AgAlCd$_{2}$S$_{4}$ (I$\bar{4}$2m) by ML-r2SCAN+rVV10 => predicted smallest valence-to-conduction band separation at the same k-point 1.9 eV
CaCrO$_{6}$Si$_{2}$ (P2$_{1}$/m) by ML-r2SCAN+U => predicted smallest valence-to-conduction band separation at the same k-point 2.3 eV
BiIn$_{3}$S$_{16}$Sb$_{4}$ (Pm) by ML-r2SCAN+rVV10 => predicted smallest valence-to-conduction band separation at the same k-point 1.3 eV
Cs2AgMnCl6 (I4/mmm) by ML-hybrid DFT (HSE06) => predicted smallest valence-to-conduction band separation at the same k-point 1.1 eV
AgAlCs$_{2}$F$_{6}$ (Fm$\bar{3}$m) by ML-hybrid DFT (HSE06) => predicted smallest valence-to-conduction band separation at the same k-point 5.7 eV
O$_{5}$Sr$_{3}$Zr (P6$_{3}$/mmc) by ML-DFT (r2SCAN) => predicted smallest valence-to-conduction band separation at the same k-point 2.6 eV
BaO$_{5}$SrTe (Pnma) by ML-hybrid DFT (HSE06) => predicted smallest valence-to-conduction band separation at the same k-point 4.2 eV
O$_{2}$RaSr (R$\bar{3}$m) by ML-hybrid DFT (HSE06) => predicted smallest valence-to-conduction band separation at the same k-point 3.8 eV
C$_{14}$H$_{18}$NiNO$_{2}$ (P$\bar{1}$) by ML-r2SCAN+rVV10 => predicted smallest valence-to-conduction band separation at the same k-point 1.8 eV
O$_{48}$RuSi$_{16}$W$_{7}$ (C2) by ML-r2SCAN+U => predicted smallest valence-to-conduction band separation at the same k-point 1.5 eV
Al$_{3}$Bi$_{4}$FeO$_{12}$ (Pnma) by ML-GW (G₀W₀@r2SCAN) => predicted smallest valence-to-conduction band separation at the same k-point 3.1 eV
Ba$_{2}$GdS$_{6}$Sb (R$\bar{3}$) by ML-hybrid DFT (HSE06) => predicted smallest valence-to-conduction band separation at the same k-point 1.8 eV
CoO$_{4}$V (Cmcm) by ML-r2SCAN+U => predicted smallest valence-to-conduction band separation at the same k-point 2.0 eV
PS$_{3}$Sc$_{3}$ (R3c) by ML-hybrid DFT (HSE06) => predicted smallest valence-to-conduction band separation at the same k-point 1.5 eV
InO$_{3}$Sc (R3c) by ML-DFT (r2SCAN) => predicted smallest valence-to-conduction band separation at the same k-point 3.6 eV
YBiO2S (P3m1) by ML-hybrid DFT (HSE06) => predicted smallest valence-to-conduction band separation at the same k-point 3.6 eV
C4H6CoO6 (P21/c) by ML-r2SCAN+U => predicted smallest valence-to-conduction band separation at the same k-point 3.6 eV
Ba3Al3N5 (P-1) by ML-DFT (r2SCAN) => predicted smallest valence-to-conduction band separation at the same k-point 2.3 eV
As$_{2}$Cs$_{2}$Fe (C2/c) by ML-hybrid DFT (HSE06) => predicted smallest valence-to-conduction band separation at the same k-point 1.1 eV
As$_{4}$In$_{2}$RaSr$_{2}$ (C2/m) by ML-r2SCAN+rVV10 => predicted smallest valence-to-conduction band separation at the same k-point 0.4 eV
Se$_{4}$SnSrZn (Ama2) by ML-DFT (r2SCAN) => predicted smallest valence-to-conduction band separation at the same k-point 2.1 eV
BaBe$_{2}$F$_{8}$Tl$_{2}$ (Fmm2) by ML-hybrid DFT (HSE06) => predicted smallest valence-to-conduction band separation at the same k-point 5.9 eV
C$_{4}$H$_{14}$N$_{2}$O$_{7}$S$_{2}$Zn (P$\bar{1}$) by ML-hybrid DFT (HSE06) => predicted smallest valence-to-conduction band separation at the same k-point 6.3 eV
Cs$_{15}$Fr$_{5}$Np$_{4}$O$_{20}$ (I$\bar{4}$3m) by ML-r2SCAN+rVV10 => predicted smallest valence-to-conduction band separation at the same k-point 0.9 eV
Ca$_{3}$MnN$_{3}$ (Cmcm) by ML-DFT (r2SCAN) => predicted smallest valence-to-conduction band separation at the same k-point 0.7 eV
O$_{4}$SnSr$_{3}$ (I$\bar{4}$3m) by ML-hybrid DFT (HSE06) => predicted smallest valence-to-conduction band separation at the same k-point 2.9 eV
O$_{6}$UW (P2$_{1}$/c) by ML-DFT (r2SCAN) => predicted smallest valence-to-conduction band separation at the same k-point 2.3 eV
GdLuO$_{8}$P$_{2}$ (I$\bar{4}$m2) by ML-DFT (r2SCAN) => predicted smallest valence-to-conduction band separation at the same k-point 5.4 eV
Au$_{4}$B$_{3}$O$_{8}$S$_{4}$ (I4) by ML-hybrid DFT (HSE06) => predicted smallest valence-to-conduction band separation at the same k-point 1.0 eV
Bi$_{2}$FeO$_{7}$Sb (Imma) by ML-r2SCAN+U => predicted smallest valence-to-conduction band separation at the same k-point 2.2 eV
PaTaNbZn2SbO12 (P21212) by ML-hybrid DFT (HSE06) => predicted smallest valence-to-conduction band separation at the same k-point 4.4 eV
GeO$_{5}$ScY (C2/c) by ML-hybrid DFT (HSE06) => predicted smallest valence-to-conduction band separation at the same k-point 5.6 eV